Rough figures, taken from calculations and perturbed at random

approximate hybrid DFT (HSE06) run on HfZrO₄ in Pc, W_Hf–Sc_Hf center, an ordered alloy (remark: some electrons of Sc_Hf–W_Hf(-4) may be the host's own) finished: transition level above valence band (-2/-4) = 4.63 eV
approximate hybrid DFT (HSE06) run on GaSb, Zn_Ga–Ga_Sb center finished: transition level above valence band (-1/-2) = 0.52 eV
approximate hybrid DFT (HSE06) run on monoclinic HfO₂, Oᵢ–Si_Hf center finished: transition level above valence band (+1/0) = 1.08 eV
approximate hybrid DFT (HSE06) run on bixbyite In₂O₃, Fᵢ–V_In center (remark: v_In–F_i(0) can rearrange into a lower defect; the host may rearrange around v_In–F_i(0); v_In–F_i(-2) can rearrange into a lower defect; the host may rearrange around v_In–F_i(-2); v_In–F_i can rearrange into a lower defect) finished: transition level above valence band (0/-2) = 2.26 eV